Surrogate-model predictions

{"compound": "diamond", "system": "1NN complex of Si substituting for C with Co on the C sublattice", "method": "estimated HSE06", "complex binding energy for total charge +1 [eV]": -0.44}
{"compound": "Si2N2O", "space_group": "Cmc21", "system": "substitutional F on the N sublattice next to S at a N site", "method": "estimated HSE06", "binding energy (positive if they attract) (between neutral defects) [eV]": 1.23}
{"compound": "3C-SiC", "system": "P-on-Si substitution immediately neighbouring a single C vacancy", "method": "ML-HSE06", "pair binding energy (P_Si(+1) + v_C(0) + e⁻ → P_Si–v_C(0)) [eV]": 1.38}
{"compound": "quartz (SiO2)", "space_group": "P3221", "system": "V_Si-K_i complex", "method": "ML-estimated HSE06", "complex binding energy with E_F at mid-gap [eV]": 3.82}
{"compound": "monoclinic HfO2", "space_group": "P21/c", "system": "Re_Hf-N_i complex", "method": "ML-estimated HSE06", "association energy for Re_Hf(+3) + N_i(+3) → Re_Hf–N_i(+6) [eV]": -1.76}
{"compound": "diamond cubic Si", "space_group": "Fd-3m", "system": "interstitial Cl next to interstitial vanadium (V, which isn't a vacancy)", "method": "ML-predicted HSE06", "association energy (neutral defects, positive if bound) [eV]": 1.41}
{"compound": "fluorite CaF2", "system": "complex of an As_Ca substitution and gallium on the calcium site", "method": "ML-predicted HSE06", "binding energy associated with As_Ca(+3) + Ga_Ca(+1) → As_Ca–Ga_Ca(+4) [eV]": -0.44}
{"compound": "beta-Ga2O3", "system": "Mg_Ga substitution paired with a N atom at an interstitial site", "method": "ML-predicted HSE06", "charge-conserving binding energy for Mg_Ga(0) + N_i(+2) → Mg_Ga–N_i(+2) [eV]": 0.92}
{"compound": "c-BN", "system": "Ag_B substitution paired with Re replacing a B atom", "method": "ML-estimated HSE06", "neutral complex dissociation energy [eV]": 5.63}
{"compound": "bixbyite In2O3", "system": "Ca at a site normally held by In and F substituting for O on neighbouring sites", "method": "ML-estimated HSE06", "binding energy (positive if they attract) (Ca_In(0) + F_O(+1) → Ca_In–F_O(+1)) [eV]": 0.45}
{"compound": "wurtzite GaN", "space_group": "P63mc", "system": "Hf_Ga-O_N pair", "method": "ML-estimated HSE06", "energy released by the reaction Hf_Ga(+1) + O_N(+1) → Hf_Ga–O_N(+2) [eV]": -0.52}
{"compound": "argutite (GeO2)", "system": "As at a Ge site paired with C on the O site", "method": "estimated HSE06", "complex binding energy for total charge +1 [eV]": 0.75}
{"compound": "2H-AlN", "system": "As-on-N substitution and the Hf-on-Al substitution side by side", "method": "ML-estimated HSE06", "energy released by the reaction As_N(+3) + Hf_Al(+1) → As_N–Hf_Al(+4) [eV]": -1.02}
{"compound": "wurtzite ZnO", "system": "complex of Sc on the Zn sublattice and the Cl-on-O substitution at nearest-neighbour separation", "method": "ML-estimated HSE06", "complex binding energy with E_F at the conduction band's bottom [eV]": -0.75}
{"compound": "zinc-blende GaAs", "system": "Cu on Ga's site next to Sb on Ga's site", "method": "surrogate HSE06", "binding energy of the +1 complex [eV]": 0.68}
{"compound": "θ-Al2O3", "system": "single O vacancy in the first coordination shell of substitutional Sr on the Al site", "method": "ML-predicted HSE06", "binding energy when E_F lies at the valence band's top [eV]": 1.01}